# Output of a DFT surrogate

Task: estimate the ML-r²SCAN result for hexagonal CaGeSSeTe2Zn2 [P63mc].
Answer: r2SCAN electronic dielectric constant 8.9

Q: What does ML-HSE give for Cs7RbLi8O8 [Cmce]?
A: The clamped-ion dielectric permittivity ε(∞) is 3.13.

Task: estimate the ML-HSE06, on the structure from r2SCAN+rVV10 result for orthorhombic Cu2O3Sr2 [Fdd2].
Answer: HSE06 electronic dielectric constant 4.01

Q: What does ML-r²SCAN give for tetragonal Cu2HfRb2Te4 [P42/mcm]?
A: The r2SCAN electronic dielectric constant is 5.90.

Task: estimate the ML-r²SCAN result for MgZn7Te8 [Pnna].
Answer: clamped-ion dielectric permittivity ε(∞) 7.36

Task: estimate the ML-r²SCAN result for LaHoCu2O2Se2 [P4mm].
Answer: clamped-ion dielectric permittivity ε(∞) 7.28

Q: What does ML-r²SCAN give for orthorhombic O6SiSr2Ti [Ibca]?
A: The r2SCAN electronic dielectric constant is 4.02.

Q: What does ML-HSE give for orthorhombic CrO6W [Amm2]?
A: The clamped-ion dielectric permittivity ε(∞) is 4.49.

Q: What does ML-HSE06, on the structure from r2SCAN give for cubic gadolinium stannate [Fd-3m]?
A: The clamped-ion dielectric permittivity ε(∞) is 3.95.

Task: estimate the ML-r2SCAN and r2SCAN+rVV10 result for rhombohedral CaPTeY [R3m].
Answer: clamped-ion dielectric permittivity ε(∞) 8.4

Task: estimate the ML-HSE result for rhombohedral AgSSeY [R-3m].
Answer: clamped-ion dielectric permittivity ε(∞) 6.70

Q: What does ML-r²SCAN give for CuSnF6 [C2/c]?
A: The clamped-ion dielectric permittivity ε(∞) is 2.51.